Output of a DFT surrogate.

Formula  Theory  Remark  n-type Schottky barrier height [eV]
YMg(111)/ZnTe(110) contact, fit 2  ML-r²SCAN+rVV10 with HSE06 band edges  this method failed a lab check  0.91